# Learned estimates of DFT results for possibly hypothetical materials

We ran ML-r2SCAN meta-GGA on monoclinic ScAuIn₂ (space group #8) and found that its cohesive energy with spin-orbit coupling is 3.50 eV/atom.

We ran ML-r2SCAN meta-GGA on tetragonal Co₄Ru₃ (space group #139) and found that its cohesive energy with spin-orbit coupling is 5.09 eV/atom.

We ran ML-r2SCAN meta-GGA on KCu2Sb (space group P-3m1) and found that its cohesive energy with spin-orbit coupling is 2.89 eV/atom.

We ran ML-r2SCAN meta-GGA on Sr4AuGe8 (space group P63mc) and found that its cohesive energy with spin-orbit coupling is 3.66 eV/atom.

When V3Mo13 (space group Amm2) is calculated with ML-r2SCAN meta-GGA, the cohesive energy with spin-orbit coupling is 5.57 eV/atom.

We ran ML-r2SCAN meta-GGA on hexagonal Hf₉ZnFe₈Cu₂ (space group #186) and found that its cohesive energy with spin-orbit coupling is 5.16 eV/atom.

When monoclinic Yb₃Ir₃Si₈ (space group #11) is calculated with ML-r2SCAN meta-GGA, the cohesive energy with spin-orbit coupling is 5.32 eV/atom.

When SrPt5Si2 (space group Immm) is calculated with ML-r2SCAN meta-GGA, the cohesive energy with spin-orbit coupling is 5.44 eV/atom.

When Ti8ZnCoCu2As4 (space group P-1) is calculated with ML-r2SCAN meta-GGA, the cohesive energy with spin-orbit coupling is 4.56 eV/atom.

When cubic SiV₄Te₄S₄ (space group #216) is calculated with ML-r2SCAN meta-GGA, the cohesive energy with spin-orbit coupling is 4.07 eV/atom.

We ran ML-r2SCAN meta-GGA on orthorhombic Ni₂IrCu (space group #47) and found that its cohesive energy with spin-orbit coupling is 4.79 eV/atom.

We ran ML-r²SCAN+rVV10 on monoclinic RbMgInSb₂ (space group #12) and found that its cohesive energy with spin-orbit coupling is 2.57 eV/atom.

When Sr2La6Cu3IrO16 (space group C2/m) is calculated with ML-r2SCAN meta-GGA, the cohesive energy with spin-orbit coupling is 5.92 eV/atom.

We ran ML-r2SCAN meta-GGA on tetragonal La₂FeIr₃Zn₄ (space group #115) and found that its cohesive energy with spin-orbit coupling is 4.19 eV/atom.

When triclinic CsRbYb₂Si₂Se₈ (space group #1) is calculated with ML-r2SCAN meta-GGA, the cohesive energy with spin-orbit coupling is 3.82 eV/atom.

When rhombohedral Ir₈PdSi₃Te₄ (space group #166) is calculated with ML-r²SCAN+rVV10, the cohesive energy with spin-orbit coupling is 5.34 eV/atom.

We ran ML-r²SCAN+rVV10 on tetragonal Ba₆Sr₆As₄Pt₃N₄ (space group #83) and found that its cohesive energy with spin-orbit coupling is 4.20 eV/atom.

When Mg4O2PtAu (space group R-3m) is calculated with ML-r2SCAN meta-GGA, the cohesive energy with spin-orbit coupling is 4.36 eV/atom.

We ran ML-r2SCAN meta-GGA on orthorhombic K₃AuPb₄ (space group #59) and found that its cohesive energy with spin-orbit coupling is 2.13 eV/atom.

We ran ML-r2SCAN meta-GGA on Cu3NiSb16Rh4 (space group C2) and found that its cohesive energy with spin-orbit coupling is 3.49 eV/atom.

We ran ML-r2SCAN meta-GGA on SrY2Zn6Ir3 (space group P4/mmm) and found that its cohesive energy with spin-orbit coupling is 3.59 eV/atom.

We ran ML-r2SCAN meta-GGA on La3Pt8In (space group R3m) and found that its cohesive energy with spin-orbit coupling is 5.57 eV/atom.

When rhombohedral AgCa₃SbO₆ (space group #167) is calculated with ML-r2SCAN meta-GGA, the cohesive energy with spin-orbit coupling is 4.99 eV/atom.

When monoclinic LaIr₆Au₅ (space group #10) is calculated with ML-r2SCAN meta-GGA, the cohesive energy with spin-orbit coupling is 5.08 eV/atom.